In place of calculations or measurements, all entries below give a machine-learned model's estimate of what the named method would yield. Some random noise has been added.

With the estimated r2SCAN functional, the work of separation for the Os(0001)/Pt-terminated PtCoO2(0001) (delafossite structure) interface after the addition of boron at 0.86 monolayer coverage (remark: not checked against measurements) works out to about 4.45 J m⁻².
Using estimated HSE06, we find that the interstitial binding energy (relative to the existing neutral cluster and a distant neutral interstitial, positive if bound) for diamond cubic Si (Fd-3m) containing boron at an interstitial site attached to a vacancy whose nearest neighbours include two Ge is 6.96 eV.
Our estimated r2SCAN estimate of the segregation energy per dopant atom for magnesium on the Ge sublattice at the interface between CoSi2 and Ge(110) (remark: an idealized interface) is about -1.8 eV.
What does estimated r2SCAN give for the relaxed separation energy per unit area of the Sn(100)/MoB2(10-14) (rhombohedral MoB2 structure) stack with titanium at a dose of 1.4e15 cm^-2 between the layers (remark: not checked against measurements)? 2.96 J m⁻².
The estimated r2SCAN data give the interfacial work of separation (both surfaces relaxed, impurity retained by the one that binds it more strongly) for Rh(111) bonded to Hf-terminated SrHfO3(101) (orthorhombic perovskite structure) with 9.0e14 zirconium atoms per square centimetre in between (remark: not checked against measurements) as 1.4 J m⁻².
Here the relaxed work of separation for Fe(110)/HfC(001) (rock salt structure) with titanium at an areal density of 4.0 nm^-2 between film and substrate (remark: not checked against measurements) is given by estimated r2SCAN as 3.30 J m⁻².
The entry for a single chromium interstitial added to a cluster of one Mg substituted next to a vacancy in diamond cubic Si records the estimated HSE06 interstitial trapping energy (energy before capture minus energy after, neutral charge states throughout) as 2.2 eV.
Evaluating the binding energy (positive if they attract) (between neutral defects) for Cl on O's site next to interstitial Zn in rutile GeO2 (P42/mnm) with estimated HSE06 gives -0.7 eV.
In the case of the chlorine interstitial at the junction of Ti3Sb (relaxed from COD 1531827) and SiGe(001) (remark: an idealized interface), the segregation energy (minimum dopant energy over interface sites minus its energy within the semiconductor) from estimated r2SCAN is about -3.9 eV.
If you need the minimum segregation energy (interface minus semiconductor interior, at the most favourable site) for vanadium at an interstitial site at the interface of Si(001) with an overlayer of Ga0.9Al0.1O1.5 (remark: an idealized interface; a learned potential made the glass), estimated r2SCAN gives 0.26 eV.
